hexagonal La(0001) on a HfGeTe$_{4}$(010) substrate
functional: ML-r2SCAN+rVV10
remark: this method failed a lab check
work of separation: 1.8 J/m²

RbEuI3 (Cmcm), (010) surface, from the bulk band edges
functional: ML-r2SCAN+rVV10
ionization energy: 3.2 eV

Be3InGaTe6 (P2221)
functional: ML-r2SCAN+rVV10
energy of formation: -0.4 eV/atom

PbScZr (P4/nmm, no. 129), (0 0 1)-oriented surface
functional: ML-DFT (r2SCAN)
adsorption energy of O by r2SCAN: -1.3 eV